Estimates, from a fitted model

Columns: ML-estimated volume per atom V₀ [Å³]; ML-estimated Young modulus [GPa]; ML-estimated melting point [K]; ML-estimated Debye temperature [K]; ML-estimated thermal conductivity k [W/(m K)]
Y6Ca8OF32: 12.97 109 1500 440 3.60
CsVHF7: 15.91 15.5 410 180 0.87
Pr2NI3: 33.0 36.7 1300 150 1.11
Cs3Y2B3O9: 16.26 66 1500 290 1.87
PrRh3C2: 13.73 198 1800 380 16.1
CsBSe2O8: 15.84 38.3 810 260 2.27
Fe2V: 11.98 237 1700 490 15.7
K2C2O6NH5W: 12.43 27.6 670 260 1.43